C10H15NO3 (space group P21), at 300 K by ML-r²SCAN → phonon thermal conductivity of the isotopically pure crystal 1.35 W m⁻¹ K⁻¹
HgGeN₂ (space group Pna2₁, orthorhombic) by ML-r²SCAN → direction-averaged phonon thermal conductivity of the isotopically pure crystal at room temperature from the Boltzmann transport equation with r2SCAN 4.0 W m⁻¹ K⁻¹
Ga₂Re₆As₁₃P (space group Pna2₁, orthorhombic) by ML-r2SCAN+rVV10 → direction-averaged phonon thermal conductivity of the isotopically pure crystal at room temperature from the Boltzmann transport equation with r2SCAN 12.9 W m⁻¹ K⁻¹
BaCu₄Te₃ (space group Cmcm, orthorhombic) by ML-r2SCAN+rVV10 → direction-averaged phonon thermal conductivity of the isotopically pure crystal at room temperature from the Boltzmann transport equation with r2SCAN 0.67 W m⁻¹ K⁻¹
La₄Ge₇PN₁₁ (space group P2₁, monoclinic) by ML-r²SCAN → direction-averaged phonon thermal conductivity of the isotopically pure crystal at room temperature from the Boltzmann transport equation with r2SCAN 2.96 W m⁻¹ K⁻¹
Ni₃SnO₅ (space group P3̄1m, trigonal), calculated at 300 K by ML-r2SCAN+U → phonon thermal conductivity of the isotopically pure crystal 14.2 W m⁻¹ K⁻¹
Hg₆SiSe₈ (space group P4̄2m, tetragonal), calculated at 300 K by ML-r2SCAN+rVV10 → phonon thermal conductivity of the isotopically pure crystal 0.34 W m⁻¹ K⁻¹
Cs₃AlZn₃Ga₂As₆ (space group P1̄, triclinic) by ML-r2SCAN+rVV10 → direction-averaged phonon thermal conductivity of the isotopically pure crystal at room temperature from the Boltzmann transport equation with r2SCAN 1.26 W m⁻¹ K⁻¹
CuBe₂GaTe₄ (space group I4̄2m, tetragonal), temperature: 300 by ML-r²SCAN → direction-averaged phonon thermal conductivity of the isotopically pure crystal at room temperature from the Boltzmann transport equation with r2SCAN 22.3 W m⁻¹ K⁻¹
YInSe4 (space group C2/m), at 300 K by ML-r2SCAN+rVV10 → phonon thermal conductivity of the isotopically pure crystal 2.23 W m⁻¹ K⁻¹
MoO3 (space group Ima2), temperature: 300 by ML-r²SCAN → direction-averaged phonon thermal conductivity of the isotopically pure crystal at room temperature from the Boltzmann transport equation with r2SCAN 4.9 W m⁻¹ K⁻¹
YAgSeO (space group P2₁, monoclinic), calculated at 300 K by ML-r²SCAN → phonon thermal conductivity of the isotopically pure crystal 1.28 W m⁻¹ K⁻¹
P₄O₁₀ (phosphorus pentoxide) (space group R3, rhombohedral), calculated at 300 K by ML-r²SCAN → phonon thermal conductivity of the isotopically pure crystal 5.2 W m⁻¹ K⁻¹
Cu₂La₂Se₃S (space group C2, monoclinic), calculated at 300 K by ML-r²SCAN → phonon thermal conductivity of the isotopically pure crystal 1.14 W m⁻¹ K⁻¹
β-lithium arsenate, calculated at 300 K by ML-r²SCAN → phonon thermal conductivity of the isotopically pure crystal 16.7 W m⁻¹ K⁻¹
KNdCdSe₃ (space group Cmcm, orthorhombic) by ML-r2SCAN+rVV10 → direction-averaged phonon thermal conductivity of the isotopically pure crystal at room temperature from the Boltzmann transport equation with r2SCAN 1.07 W m⁻¹ K⁻¹
Y9Fe5S21 (space group R3) by ML-r²SCAN → direction-averaged phonon thermal conductivity of the isotopically pure crystal at room temperature from the Boltzmann transport equation with r2SCAN 1.05 W m⁻¹ K⁻¹
PbCo₂(PO₄)₂ (space group R3̄, rhombohedral), calculated at 300 K by ML-r2SCAN+U → phonon thermal conductivity of the isotopically pure crystal 1.97 W m⁻¹ K⁻¹
ScAsSe₃ (space group R3m, rhombohedral), calculated at 300 K by ML-r2SCAN+rVV10 → phonon thermal conductivity of the isotopically pure crystal 2.51 W m⁻¹ K⁻¹
FeInF₆ (space group R3̄, rhombohedral), calculated at 300 K by ML-r2SCAN+U → phonon thermal conductivity of the isotopically pure crystal 5.4 W m⁻¹ K⁻¹
Hf₂NbSn₂IrO₁₂ (space group P6₃/mmc, hexagonal), calculated at 300 K by ML-r²SCAN → phonon thermal conductivity of the isotopically pure crystal 12.4 W m⁻¹ K⁻¹
Ba₃Lu₄O₉ (space group R32, rhombohedral) by ML-r²SCAN → direction-averaged phonon thermal conductivity of the isotopically pure crystal at room temperature from the Boltzmann transport equation with r2SCAN 1.57 W m⁻¹ K⁻¹
Li₃LaAs₂ (space group P3̄m1, trigonal), calculated at 300 K by ML-r²SCAN → phonon thermal conductivity of the isotopically pure crystal 3.5 W m⁻¹ K⁻¹
Cs₂Ag₂SnGe₂Te₅ (space group P3m1, trigonal), calculated at 300 K by ML-r2SCAN+rVV10 → phonon thermal conductivity of the isotopically pure crystal 0.39 W m⁻¹ K⁻¹